Estimates, from a fitted model

For each compound: ML-estimated band-gap energy [eV]; ML-estimated modulus of elasticity [gigapascals]; ML-estimated shear modulus [GPa]; ML-estimated melting point [K]
Mn$_{0.95}$Si$_{0.05}$C$_{2}$O$_{6}$: 2.5 52 22.2 793
Bi$_{2}$RbSiSbS$_{7}$: 1.7 38.4 15.3 990
Cu$_{1.99}$Zn$_{1.03}$Sn$_{0.891}$Ba$_{0.099}$Se$_{4}$: 1.1 64 24.4 1113
Ag6PS2.5O2.5Cl: 1.9 37.3 14.0 976
strontium hafnium selenide: 1.5 75 30.9 1678
Zn$_{2}$AlPO$_{6}$: 5.8 124 47.2 1536
Bi$_{5}$I$_{0.97}$Br$_{0.03}$O$_{7}$: 2.7 55 21.8 1160
In$_{6}$Fe$_{5}$Cu$_{2}$S$_{16}$: 1.0 71 26.8 1242
Cs$_{2.4}$I$_{12}$Pb$_{3}$Rb$_{1.6}$Sn: 1.5 16.8 6.6 723
EuNa2GeS4: 2.6 46.4 18.3 1239
OsK$_{2}$I$_{6}$: 1.3 14.5 5.4 693
Nd$_{4}$Te$_{3}$S$_{4}$: 1.3 65 25.2 1670
Ni3Pb4MoO12: 2.1 105 41.2 1299
Ti$_{0.29}$Te$_{0.71}$PbO$_{3}$: 3.4 65 26.5 1112
NaTa2Cr3SO12: 2.6 161 65 1722
GdMn$_{0.15}$Fe$_{0.85}$O$_{3}$: 2.0 207 79 1970